These calculated values have been blurred a little, so none is exact

- α-Al2O3 (space group R-3c), Si on Al's site next to Ti on Al's site: approximate hybrid DFT (HSE06) charge-state transition level (2-/3-) referenced to the VBM 8.24 eV